Surrogate-model predictions

P6/mmm MgB2(10-11) on R-3m LiCoO2(0001) was studied in ML-r2SCAN+rVV10 (remark: this method failed a lab check: work of separation), where its work of separation equals 0.68 J/m².
Within ML-r2SCAN+rVV10, MnSb(101̄1) on a PtIn₂(111) substrate is found to have a work of separation of 1.54 J/m².
Im-3m Li(110) on Pm-3m TaIr3(111) was studied in ML-r2SCAN+rVV10, where its work of separation equals 2.95 J/m².
Pnma YFeO3(001) on Pm-3m SrTiO3(110) was studied in ML-r2SCAN+rVV10, where its work of separation equals 3.06 J/m².
Within ML-r2SCAN+rVV10, NiS(112̄0) on a KCl(100) substrate (remark: this method failed a lab check: work of separation) is found to have a work of separation of 0.28 J/m².
TmIn₃(110) on a ScPt(110) substrate was studied in ML-r2SCAN+rVV10, where its work of separation equals 2.3 J/m².
Ti₂InN(0001) on a Tm₂O₂S(0001) substrate was studied in ML-r2SCAN+rVV10 (remark: this method failed a lab check: work of separation), where its work of separation equals 2.78 J/m².
Within ML-r2SCAN+rVV10, Pm-3m Mg3NF3(100) on F-43m ZnTe(100) is found to have a work of separation of 0.88 J/m².
Within ML-r2SCAN+rVV10, ZnSe₂(100) on an AgLaOS(001) substrate is found to have a work of separation of 0.81 J/m².
Within ML-r2SCAN+rVV10, Ag(110) on a ScTaO₄(010) substrate (remark: this method failed a lab check: work of separation) is found to have a work of separation of 0.7 J/m².
Within ML-r2SCAN+rVV10, Ag(111) on HfSi2(101) (C49 structure) (remark: this method has passed no lab check, and failed one on pairs that react) is found to have a work of separation of 2.05 J/m².
Ag(110) on a RbLuS₂(0001) substrate was studied in ML-r2SCAN+rVV10 (remark: this method failed a lab check: work of separation), where its work of separation equals 0.28 J/m².
P63/mmc Zr(0001) on P-3m1 SnSe2(0001) was studied in ML-r2SCAN+rVV10 (remark: this method failed a lab check: work of separation), where its work of separation equals 3.36 J/m².
Within ML-r2SCAN+rVV10, NiGe(001) on a TiAl(110) substrate is found to have a work of separation of 2.83 J/m².
SrPd₂(111) on a RbHoSe₂(101̄4) substrate was studied in ML-r2SCAN+rVV10 (remark: this method failed a lab check: work of separation), where its work of separation equals 0.99 J/m².
TaC(100) on a Ti₂AlN(0001) substrate was studied in ML-r2SCAN+rVV10, where its work of separation equals 3.92 J/m².
Within ML-r2SCAN+rVV10, P-4m2 AlGaAs2(001) [zincblende (100)] on Cmce Bi2TeO6(110) is found to have a work of separation of 1.44 J/m².
FeSn(202̄1) on a SrSn(010) substrate was studied in ML-r2SCAN+rVV10, where its work of separation equals 1.09 J/m².
Within ML-r2SCAN+rVV10, SrSn(010) on a ZnTe(111)B substrate (remark: this method failed a lab check: work of separation) is found to have a work of separation of 0.9 J/m².
Within ML-r2SCAN+rVV10, Al(100) on a CuAl₂(211) substrate is found to have a work of separation of 2.12 J/m².
Within ML-r2SCAN+rVV10, LiBr(110) on a MgGeP₂(100) substrate is found to have a work of separation of 0.57 J/m².
Within ML-r2SCAN+rVV10, IrGe₄(101̄0) on a PrOCl(001) substrate (remark: this method failed a lab check: work of separation) is found to have a work of separation of 0.36 J/m².
ZrSi₂(001) on a CaMoO₄(001) substrate was studied in ML-r2SCAN+rVV10 (remark: this method failed a lab check: work of separation), where its work of separation equals 0.95 J/m².
Pm-3m NdCd(110) on Pm-3m RuAl(110) was studied in ML-r2SCAN+rVV10, where its work of separation equals 3.21 J/m².